## amorphous Hf77Ni23 oxide
ML-DFT-r2SCAN results
remark: a learned potential made the glass
static dielectric constant ε<sub>0</sub>: 18.8